These calculated values have been blurred a little, so none is exact.

Approximate HSE06 | the vacancy-vacancy pair (Va_W–Va_W) in 2H-tungsten(IV) sulfide (P6₃/mmc, #194) (remark: v_W–v_W(-2) may not be converged; the host may rearrange around v_W–v_W(-1)) | E(-1/-2) - E_VBM | 1.00 eV
Applied to the gallium-oxygen pair (Ga_Al–O_N) in wurtzite aluminium nitride (P6₃mc, #186), approximate PBE0 gives the E(+1/-1) - E_VBM as 4.52 eV.
With approximate r2SCAN, the E(-3/-6) - E_VBM for C on Al's site next to Zn on Al's site in α-Al2O3 (R-3c) (remark: C_Al–Zn_Al(-3) has rearranged away from the named sites; the host may rearrange around C_Al–Zn_Al(-3); C_Al–Zn_Al(-6) has rearranged away from the named sites; the host may rearrange around C_Al–Zn_Al(-6); C_Al–Zn_Al(-6) may not be converged) is 5.87 eV.
The predicted E(+1/0) - E_VBM for the arsenic-iron pair (As_N–Fe_Ga) in wurtzite gallium mononitride (P6₃mc, #186), using approximate HSE06, is about 1.55 eV.
Within the approximate PBE0 approximation, the E(0/-1) - E_VBM for the hafnium-vacancy pair (Hf_Si–Va_N) in β-trisilicon tetranitride takes the value about 3.59 eV.
Approximate r2SCAN predicts the E(+3/+2) - E_VBM for the carbon-fluorine pair (C_O–Fᵢ) in monoclinic zirconium(IV) oxide (remark: C_O–F_i(+3) can rearrange into a lower defect; C_O–F_i(+2) can rearrange into a lower defect; C_O–F_i can rearrange into a lower defect) to be about 1.94 eV.
Modelling indium-site molybdenum (Mo_In) in bixbyite diindium trioxide with approximate r2SCAN, one finds that the E(+3/+2) - E_VBM is about 1.12 eV.
Entry for zirconium-site tungsten (W_Zr) in baddeleyite (zirconium(IV) oxide): approximate PBE0 E(+1/0) - E_VBM = about 3.22 eV.
The E(-6/-8) - E_VBM for Al on Hf's site next to Ta on Hf's site in HfO2 (Pca21) (remark: some electrons of Al_Hf–Ta_Hf(-6) may be the host's own; Al_Hf–Ta_Hf(-6) may not be converged; some electrons of Al_Hf–Ta_Hf(-8) may be the host's own; Al_Hf–Ta_Hf(-8) may not be converged), according to approximate PBE0, is 6.63 eV.
Method: approximate HSE06; property: E(-1/-2) - E_VBM; structure: the zirconium-zirconium pair (Zr_Al–Zr_Al) in wurtzite aluminium nitride (P6₃mc, #186); value: about 5.49 eV.
For the E(0/-2) - E_VBM for the lanthanum-yttrium pair (La_Hf–Y_Hf) in m-hafnium(IV) oxide (remark: the host may rearrange around La_Hf–Y_Hf(0)), the approximate r2SCAN value is about 0.55 eV.
What does approximate PBE0 give for the E(+1/0) - E_VBM of the copper-vacancy pair (Cu_Zn–Va_Zn) in wurtzite zinc monoxide? 0.4 eV.
